# ML estimates for possibly hypothetical materials

ML-r2SCAN meta-GGA run on film of CaSn₃ on Si(110) finished: interface energy = 0.56 J m-2